| Formula | Symmetry | Functional | Predicted direct band gap [eV] |
|---|---|---|---|
| rubidium lithium selenide (RbLiSe) | P6$_{3}$/mmc | ML-DFT-HSE06 | 3.07 |